Estimated by a model fitted to DFT

1. zinc-blende InP, Ba-on-In substitution immediately neighbouring Ti substituting for In: estimated HSE06 binding energy (attraction positive) for Ba_In(0) + Ti_In(+1) → Ba_In–Ti_In(+1) 0.38 eV
2. argutite (GeO2), nearest-neighbour pair of a single Mg atom replacing Ge and one Cd atom in place of a host Ge atom: ML-HSE06 neutral binding energy 1.27 eV
3. crystalline InGaZnO4, with Ga and Zn ordered in rows, 1NN complex of a single Be atom replacing In with substitutional Al on the In site: ML-estimated HSE06 (remark: shallow levels aren't counted) distance of the +2/+1 level below the conduction band 2.95 eV
4. 2H-AlN, Zr on the Al sublattice paired with Na on the Al sublattice at nearest-neighbour distance: surrogate HSE06 (remark: shallow levels aren't counted) 0/-1 charge-state transition energy above the VBM 1.24 eV
5. 4H-SiC [P63mc], Se on C's site next to interstitial Be: estimated HSE06 binding energy (attraction positive) for Se_C(+2) + Be_i(+2) → Se_C–Be_i(+4) -1.74 eV
6. monoclinic HfO2, vacant hafnium site beside lutetium substituting for hafnium: ML-estimated HSE06 binding energy of the pair in charge state -3 -0.02 eV
7. zinc-blende GaAs, 1NN complex of the Li interstitial with one P atom in place of a host Ga atom: ML-predicted HSE06 binding energy of the pair in charge state +1 0.39 eV
8. TiN [Fm-3m], vacancy-mediated Re_N (V_N partner), rock-salt: ML-estimated r2SCAN hopping barrier for long-range diffusion 3.74 eV
9. baddeleyite (ZrO2), In_Zr-Sr_Zr pair: surrogate HSE06 charge-conserving binding energy for In_Zr(-1) + Sr_Zr(-2) → In_Zr–Sr_Zr(-3) -0.23 eV
10. wurtzite BeO, interstitial H adjacent to Sc on the Be sublattice: ML-HSE06 fixed-charge binding energy for Sc_Be(+1) + H_i(+1) → Sc_Be–H_i(+2) -0.63 eV
11. zinc-blende SiGe [F-43m], Ru on Si's site next to vanadium (V, which isn't a vacancy) on Ge's site, an ordered alloy: surrogate HSE06 binding energy of the complex (isolated defects minus complex) for Ru_Si× + vanadium_Ge• → (Ru_Si–vanadium_Ge)• 0.81 eV
12. bulk hexagonal BN, 1NN complex of P occupying one B site with a single Br atom replacing N: ML-HSE06 (remark: shallow levels aren't counted) ε(0/-1) − E_V 4.57 eV
13. α-quartz SiO2, silver replacing a silicon atom paired with fluorine on the oxygen site: estimated HSE06 defect-pair binding energy for Ag_Si(0) + F_O(+1) → Ag_Si–F_O(+1) 2.06 eV
14. wurtzite ZnO, Ag on Zn's site next to Si on O's site: ML-estimated HSE06 defect-pair binding energy for Ag_Zn(+1) + Si_O(+2) → Ag_Zn–Si_O(+3) 3.45 eV
15. GaSb, 0 state of the S interstitial, zinc-blende: ML-predicted r2SCAN migration barrier 0.86 eV
16. bixbyite Sc2O3, vacancy on the O sublattice adjacent to substitutional C on the Sc site: estimated HSE06 (remark: shallow levels aren't counted) E(+3/+1) − E_VBM 3.55 eV